A fitted model's guesses for possibly hypothetical materials (not first-principles results)

According to ML-DFT-r2SCAN, AgSc(HfO3)2 in #15 has a high-frequency edge of the phonon DOS of 806 1/cm. According to ML-DFT-r2SCAN, Ca3La3Sn6Ir2Pd2Au2 in #187 has a total DOS at the Fermi energy of 0.455 per eV per atom. According to ML-DFT-HSE06, Ni3WO6 in P21212 has a cell volume per atom of 10.5 Å3/atom. According to ML-r²SCAN+rVV10, Sr4ZrN4 (strontium zirconium nitride) in #2 has a m*_DOS (electrons) of 0.39 mₑ. According to ML-r²SCAN shifted to the HSE06 gap + SOC, RaBiTe2F in #129 has an energy at which direct absorption first reaches 1 per micrometre of 0.40 eV. At the ML-r²SCAN+U level, Na2SrU2O7 (sodium strontium uranium oxide) in #139 shows a heat capacity per unit mass at constant volume and 298 K of 0.359 kJ/(kg K). According to ML-DFT-r2SCAN, La2Ru3PtGe4 (lanthanum ruthenium platinum germanide) in #115 has a lowest plasmon energy of 14.8 eV. According to ML-r²SCAN+rVV10 shifted to the HSE06 gap, B14H10FSbOTe in #2 has a direct contribution to the absorption coefficient at 589 nm of 0.0 per μm. At the ML-r²SCAN+rVV10 level, C4H8Cl2CoO2 in #15 shows a heat capacity per unit mass at constant volume and 298 K of 0.832 kJ/(kg K). At the ML-r²SCAN+rVV10 level, the interface between cobalt aluminide (110) and lithium niobate-structured lithium tantalate (11−20) (remark: this method failed a lab check) shows an equilibrium wetting angle θeq of 116 deg. At the ML-DFT-r2SCAN level, BaYGe4N7 in P63mc shows an energy difference between the first and second conduction bands of 0.83 eV. According to ML-DFT-r2SCAN, Mg3Mn16Zn9Ge4 in Cmme has an optical dielectric constant (real part, 633 nm) of -2.7.